Estimates, from a fitted model

Columns: ML-estimated melting temperature [K]; ML-estimated rigidity modulus [GPa]; ML-estimated volume per atom [Å³/atom]; ML-estimated coefficient of thermal conductivity [W/(m K)]
BiPr3 is 1667 23.8 31.8 6.0
Mg4S9Ta2 is 1516 30.8 20.0 1.7
As2Se6SiTl2 is 673 10.0 27.4 0.46
F is 78.0 3.52 15.15 2.3
Sr2H3Br is 1193 25.3 18.10 2.6
hexagonal Si2Yb (P63/mmc, No. 194) is 1562 51 18.45 20
MnNi2O4 is 1765 65 9.85 6.8
Br3Tl is 427 5.7 33.8 0.43